# ML estimates for known or invented materials

Calculations on monolayer ZrSe2 on Rh(111) with ML-r²SCAN+rVV10 yield a work of adhesion W_adh for rigid separation of 1.6 J m-2.
With ML-r²SCAN+rVV10, we obtain for the Rh(100)/1L-BiOCl contact a work of adhesion W_adh for rigid separation of 0.8 J m-2.
With ML-r²SCAN+rVV10, we obtain for the In(001)/1L-TiS3 contact a work of adhesion W_adh for rigid separation of 0.5 J m-2.
Calculations on monolayer MoSi2N4 on AuIn2(111) with ML-r²SCAN+rVV10 yield a work of adhesion W_adh for rigid separation of 0.3 J m-2.
Calculations on monolayer MoSi2N4 on TaN(110) with ML-r²SCAN+rVV10 yield a work of adhesion W_adh for rigid separation of 1.1 J m-2.
Calculations on the Bi(0001)/1L-ZrS3 contact with ML-r²SCAN+rVV10 yield a work of adhesion W_adh for rigid separation of 0.3 J m-2.
Calculations on monolayer WS2 on ZrSiTe with ML-r²SCAN+rVV10 yield a work of adhesion W_adh for rigid separation of 0.3 J m-2.
Calculations on monolayer SnSe2 on VS2 with ML-r²SCAN+rVV10 yield a work of adhesion W_adh for rigid separation of 0.3 J m-2.
Calculations on monolayer MoSe2 on CoSi2(111) with ML-r²SCAN+rVV10 yield a work of adhesion W_adh for rigid separation of 0.4 J m-2.
Calculations on monolayer MoSi2N4 on NbS2 with ML-r²SCAN+rVV10 yield a work of adhesion W_adh for rigid separation of 0.3 J m-2.
Calculations on the Y(10-10)/1L-HfS2 contact with ML-r²SCAN+rVV10 yield a work of adhesion W_adh for rigid separation of 2.6 J m-2.
Calculations on the Sn(101)/1L-BiOI contact with ML-r²SCAN+rVV10 yield a work of adhesion W_adh for rigid separation of 0.3 J m-2.
Calculations on the Cu3Au(111)/1L-Sb2Te3 contact with ML-r²SCAN+rVV10 yield a work of adhesion W_adh for rigid separation of 1.0 J m-2.
With ML-r²SCAN+rVV10, we obtain for monolayer GaTe on TiS2 a work of adhesion W_adh for rigid separation of 0.2 J m-2.
Calculations on monolayer TiS3 on TiTe2 with ML-r²SCAN+rVV10 yield a work of adhesion W_adh for rigid separation of 0.3 J m-2.
Calculations on the Ag(110)/1L-MoSi2N4 contact with ML-r²SCAN+rVV10 yield a work of adhesion W_adh for rigid separation of 0.4 J m-2.
With ML-r²SCAN+rVV10, we obtain for monolayer MoSSe (Se side down) on MoSi2(110) a work of adhesion W_adh for rigid separation of 0.8 J m-2.
Calculations on the IrO2(110)/1L-SnSe contact with ML-r²SCAN+rVV10 yield a work of adhesion W_adh for rigid separation of 2.5 J m-2.
Calculations on the 1T-TaS2/1L-phosphorene contact with ML-r²SCAN+rVV10 yield a work of adhesion W_adh for rigid separation of 0.3 J m-2.
With ML-r²SCAN+rVV10, we obtain for the Td-MoTe2/1L-SnSe2 contact a work of adhesion W_adh for rigid separation of 0.3 J m-2.
Calculations on the RuO2(110)/1L-MoSi2N4 contact with ML-r²SCAN+rVV10 yield a work of adhesion W_adh for rigid separation of 0.4 J m-2.
With ML-r²SCAN+rVV10, we obtain for the Sn(100)/1L-α-In2Se3 (octahedral In down) contact a work of adhesion W_adh for rigid separation of 0.5 J m-2.
With ML-r²SCAN+rVV10, we obtain for the ZrSiTe/1L-Bi2Te3 contact a work of adhesion W_adh for rigid separation of 0.3 J m-2.
Calculations on the NiAl(110)/1L-Bi2Te3 contact with ML-r²SCAN+rVV10 yield a work of adhesion W_adh for rigid separation of 1.0 J m-2.
With ML-r²SCAN+rVV10, we obtain for the Al(100)/1L-MoSSe (Se side down) contact a work of adhesion W_adh for rigid separation of 0.4 J m-2.
Calculations on the VSe2/1L-ZrSe2 contact with ML-r²SCAN+rVV10 yield a work of adhesion W_adh for rigid separation of 0.3 J m-2.
Calculations on the Nb2CS2/1L-GeS contact with ML-r²SCAN+rVV10 yield a work of adhesion W_adh for rigid separation of 0.3 J m-2.
Calculations on the CoSi2(110)/1L-PtS2 contact with ML-r²SCAN+rVV10 yield a work of adhesion W_adh for rigid separation of 1.1 J m-2.
Calculations on monolayer ZrS3 on TiN(110) with ML-r²SCAN+rVV10 yield a work of adhesion W_adh for rigid separation of 2.9 J m-2.
Calculations on the NiTe2/1L-MoTe2 contact with ML-r²SCAN+rVV10 yield a work of adhesion W_adh for rigid separation of 0.3 J m-2.
With ML-r²SCAN+rVV10, we obtain for the W(110)/1L-GaSe contact a work of adhesion W_adh for rigid separation of 1.8 J m-2.